A fitted model's guesses for materials that may not exist (not simulated directly).

ML-r2SCAN run on CaMgPO3N (space group Pnma, No. 62) finished: birefringence = 0.049
ML-HSE06 run on AlGeO3 (space group P-31m, No. 162) finished: birefringence = 0.072
ML-HSE06 run on Ca2Mg2TeO3 (space group Pmm2) finished: birefringence = 0.106
ML-HSE06 run on SrZnTi2O6 (space group P-1) finished: birefringence = 0.137